Estimates for ideal, clean interfaces

estimated r2SCAN+rVV10 predicts that Pm-3n Mo3Si(111) on P-3m1 MgI2(0001) (remark: this method failed a lab check: work of separation) has a work of separation of 0.79 J/m².
estimated r2SCAN+rVV10 predicts that a rhombohedral Sb₂TeSe₂(0001)/rhombohedral TlErS₂(0001) stack has a work of separation of 0.24 J/m².
estimated r2SCAN+rVV10 predicts that P63/mcm Zr5Al3C(10-11) on P63/mmc MoS2(0001) (remark: this method failed a lab check: work of separation) has a work of separation of 1.25 J/m².
estimated r2SCAN+rVV10 predicts that Al(001) on CaTiO3(100) (orthorhombic perovskite structure) (remark: this method failed a lab check: a work of adhesion's change between two substrates) has a work of separation of 1.12 J/m².
estimated r2SCAN+rVV10 predicts that Fm-3m KBr(100) on P42/mnm SnO2(100) has a work of separation of 0.45 J/m².
estimated r2SCAN+rVV10 gives Sn(100) on B-ended TaB2(0001) (aluminium diboride structure) (remark: this method has passed no lab check, and failed one on pairs that react) a work of separation of 1.45 J/m².
estimated r2SCAN+rVV10 predicts that F-43m GaSb(100) on P4/nmm BaHCl(001) has a work of separation of 0.43 J/m².
estimated r2SCAN+rVV10 predicts that a tetragonal MoSi₂(110)/hexagonal WN(0001) stack has a work of separation of 5.25 J/m².
estimated r2SCAN+rVV10 predicts that a cubic CoGa(110)/cubic Ti₃InN(100) stack has a work of separation of 3.42 J/m².
estimated r2SCAN+rVV10 predicts that a hexagonal Hf₅Si₃(10-10)/cubic Fe₄N(100) stack has a work of separation of 4.72 J/m².
estimated r2SCAN+rVV10 gives an orthorhombic Y₃Ge₅(001)/tetragonal In(110) stack a work of separation of 1.17 J/m².
estimated r2SCAN+rVV10 predicts that a hexagonal BN(0001)/cubic K₂O(110) stack has a work of separation of 0.28 J/m².
estimated r2SCAN+rVV10 gives V(110) in contact with SiO₂(0001) (quartz type) (remark: this method failed a lab check: a work of adhesion's change between two substrates) a work of separation of 0.31 J/m².
estimated r2SCAN+rVV10 gives a hexagonal La₁₀Si₈O₃(10-10)/cubic Rb₂S(111) stack (remark: this method failed a lab check: work of separation) a work of separation of 0.53 J/m².
estimated r2SCAN+rVV10 gives a cubic LaZn(100)/hexagonal ScB₂(0001) stack a work of separation of 4.48 J/m².
estimated r2SCAN+rVV10 gives a tetragonal CrO₂(110)/rhombohedral Sb(0001) stack a work of separation of 1.02 J/m².
estimated r2SCAN+rVV10 predicts that a hexagonal Hf₃Al₃C₅(0001)/tetragonal Zr₃Te(101) stack has a work of separation of 2.57 J/m².
estimated r2SCAN+rVV10 predicts that a tetragonal CoPt(100)/tetragonal V₃S(110) stack has a work of separation of 3.9 J/m².
estimated r2SCAN+rVV10 predicts that R-3m PdCoO2(0001) on R-3c InF3(01-12) (remark: this method failed a lab check: work of separation) has a work of separation of 1.99 J/m².
estimated r2SCAN+rVV10 predicts that a hexagonal Nb₂GaC(0001)/hexagonal AuSn(0001) stack has a work of separation of 3.45 J/m².
estimated r2SCAN+rVV10 gives P63/mmc Ta2AlC(0001) on Pm-3m TbHg(111) a work of separation of 3.33 J/m².
estimated r2SCAN+rVV10 predicts that Pd(001) in contact with monoclinic tungsten trioxide-structured WO₃(−101) (remark: this method failed a lab check: a work of adhesion's change between two substrates) has a work of separation of 0.65 J/m².
estimated r2SCAN+rVV10 predicts that a tetragonal FeNi(101)/orthorhombic DyCl₃(010) stack (remark: this method failed a lab check: work of separation) has a work of separation of 0.88 J/m².
estimated r2SCAN+rVV10 predicts that a cubic YbPd(110)/tetragonal AlInP₂(100) [zincblende (110)] stack (remark: this method failed a lab check: work of separation) has a work of separation of 1.69 J/m².
estimated r2SCAN+rVV10 gives Pnma LaGaO3(100) on Fm-3m KH(110) a work of separation of 0.98 J/m².
estimated r2SCAN+rVV10 gives a cubic GaN(110)/trigonal SrMg₂As₂(0001) stack a work of separation of 1.36 J/m².
estimated r2SCAN+rVV10 predicts that a tetragonal CuAl₂(211)/cubic AlSb(110) stack (remark: this method failed a lab check: work of separation) has a work of separation of 1.2 J/m².
estimated r2SCAN+rVV10 gives Pm-3n Nb3Au(111) on Fm-3m CeO2(111) (remark: this method failed a lab check: work of separation) a work of separation of 2.53 J/m².
estimated r2SCAN+rVV10 gives a tetragonal CoGa₃(100)/cubic BaS(100) stack (remark: this method failed a lab check: work of separation) a work of separation of 0.9 J/m².
estimated r2SCAN+rVV10 predicts that an orthorhombic SrSn(010)/tetragonal CuPN₂(100) stack (remark: this method failed a lab check: work of separation) has a work of separation of 2.43 J/m².
estimated r2SCAN+rVV10 gives a tetragonal MgSiAs₂(001)/tetragonal AlGaAs₂(001) [zincblende (100)] stack a work of separation of 1.47 J/m².
estimated r2SCAN+rVV10 gives a trigonal BeF₂(10-11)/cubic FeSi(100) stack a work of separation of 0.82 J/m².